Estimates, from a fitted model

Columns: ML-estimated energy gap [electronvolts]; ML-estimated energy of formation [eV/atom]; ML-estimated coefficient of linear thermal expansion [10⁻⁶/K]
LuY(FeO3)2 (space group P63cm, hexagonal), 1.78 -2.83 9
NiMoSe4, 0.45 -0.44 13
La3Mg2Pd2S3F15, 2.49 -3.12 14
BaLiBiS0.9Se2.1, 1.21 -1.31 17
Li0.05Ni0.95O, 3.90 -1.28 12
Zn0.9Cd0.1S, 3.39 -1.02 7.1
Al0.3Fe0.7F3, 4.14 -2.93 16
Rb2ZnGe3S8, 3.23 -0.86 18
In2Pb2Se6Br, 1.43 -0.56 14
Mn0.94Co0.06PHO3, 4.63 -1.98 11
Cs3V3(BO6)2, 2.81 -2.50 19
RbFeTe2, 0.58 -0.59 24
AsHg0.98KZn0.02, 0.14 -0.39 25
YCd6P5, 0.98 -0.47 13
ZrSe1.9S0.1, 1.11 -1.52 14
Sr3Ga2N4, 2.41 -0.83 11
Sr2As2.2P0.8S5O18, 4.97 -1.83 22
Bi0.46Sb1.54Se2.71S0.29, 0.99 -0.26 17
Li3Sb1.08Bi0.92Cl9, 3.14 -1.41 29
DyTeO3Cl, 4.14 -2.36 13
TiCl0.9Br0.1O, 1.95 -2.65 15
Mn2Zn2MoPbO10, 2.03 -1.82 9
HgRb2(AsS3)2, 2.24 -0.60 27
Si0.995Cr0.005Se2, 1.63 -0.59 16